AlAs0.5P0.375Sb0.125/GaAs1−xPx (x = 0.3125) (substrate: InP(001)) by ML-HSE06 with spin–orbit coupling → estimated first layer's gap 1.41 eV
NiTiO4 (space group I41md) by ML-r²SCAN+U+rVV10 → density 5.02 g/cm³
CFe4Al5 (space group P4/mmm) by ML-r²SCAN → unscreened plasma energy of free electrons 2.68 eV
orthorhombic BaAuGa2 (space group Cmcm) by ML-r²SCAN → plasmonic quality −ε1/ε2 at 633 nm 0.17
orthorhombic Sr5SeS4 (space group Immm), at a temperature of 300 K by ML-r²SCAN+rVV10 → lattice thermal conductivity (c) 7.8 W/(m K)
tetragonal VSbPd (space group P4/nmm) by ML-r²SCAN → resistivity times mean free path along worst axis 45.5 ×10⁻¹⁶ Ω m²
Hf10CoTe4 (space group P-3m1) by ML-r²SCAN → reflectance (633 nm) 51.8 %
triclinic MgNb2V3FeO12 (space group P-1), at a temperature of 300 K by ML-r²SCAN+U → isochoric heat capacity 2.80 MJ/(m³ K)
rhombohedral Mg6Au5As (space group R3m) by ML-r²SCAN → absorption of a small sphere in water (400 to 700 nm) 14.2 μm²/μm³
cubic Fe6Ge23 (space group Fm-3m) by ML-r²SCAN → estimated band gap with spin-orbit coupling 0.00 eV
orthorhombic Sc2GaAlTe6 (space group Pmn21) by ML-r²SCANh → density 4.86 g/cm³
monoclinic Gd(HF)(GaF4)2F (space group P21/m) by ML-r²SCAN → refractive index 1.501